- SiTe$_2$ (space group No. 164): ML-PBEsol + SOC electron-phonon resistivity at 300 K 56 micro-ohm cm
- Cu2HgIn2S5 (space group Cm), Li on Hg's site: ML-HSE (remark: further charges may be stable) acceptor level (1−/0) above E$_v$ 0.07 eV